Estimates, from a fitted model

For each compound: ML-estimated highest Raman-active frequency [wavenumbers]; ML-estimated volume per atom [Å³]; ML-estimated enthalpy of formation [eV/atom]; ML-estimated bulk modulus [GPa]; ML-estimated hardness [GPa]
AgNaGe$_{2}$ (P4/mmm, tetragonal), 290, 22.3, -0.06, 38.8, 2.05
CdNaCO$_{3}$Cl, 1500, 14.75, -1.7, 54, 1.57
Pb$_{2}$CoFeO$_{6}$ (Fm$\bar{3}$m, cubic), 610, 11.94, -1.3, 145, 6.0
GaLiH$_{4}$, 1900, 11.98, -0.14, 10.0, 1.27
N$_{0.2}$Sb$_{1.8}$O$_{3}$, 900, 16.15, -1.4, 39.2, 3.04
Zn0.92Co0.08O, 590, 11.89, -1.8, 143, 5.2
NdSbPt, 160, 24.0, -1.3, 111, 4.57
Sr2Fe0.6Ni0.4TeO6, 760, 12.47, -2.3, 146, 7.4
Mg$_{3}$CsBH$_{10}$, 2300, 11.89, -0.32, 28.2, 2.76
MnRe$_{2}$C$_{10}$Cl$_{2}$O$_{10}$, 1900, 17.93, -0.76, 21.4, 3.17
Cu3N0.97O0.03, 650, 13.82, 0.18, 114, 3.89
KCrSn$_{2}$O$_{6}$ (C2/c, monoclinic), 790, 13.48, -2.1, 109, 8.1
ErNiO$_{2.4}$S$_{0.6}$, 690, 12.47, -2.4, 140, 7.3
Rh$_{2}$FeS$_{4}$, 380, 17.10, -0.52, 102, 3.44
Pd$_{2}$Nb$_{3}$Ta$_{4}$K$_{9}$S$_{24}$, 460, 24.1, -1.2, 31.8, 1.67
GdAl3Bi4O12 (R32), 790, 13.12, -2.4, 109, 6.5
LuCl$_{12}$, 540, 29.1, -0.9, 8.5, 0.70
Cu$_{2}$SbTe$_{2}$, 190, 23.9, -0.14, 43.2, 2.13
Au$_{2}$Bi$_{2}$Li$_{2}$Rb$_{3}$I$_{17}$, 220, 39.6, -0.75, 14.0, 0.68
Nb$_{21}$O$_{8}$ (I4/m, tetragonal), 500, 14.53, -1.2, 233, 8.6
Sn$_{2}$CaSr$_{3}$O$_{6}$, 600, 17.46, -2.6, 62, 5.00
Zn$_{2}$SnH$_{2}$CS$_{7}$, 1900, 20.9, -0.41, 18.3, 1.65
Te$_{3}$Cr$_{3}$Sb$_{2}$Ni$_{3}$Se$_{12}$, 280, 22.1, -0.39, 44.0, 2.17
Fe$_{2}$SeO$_{6}$, 870, 11.48, -1.3, 122, 6.4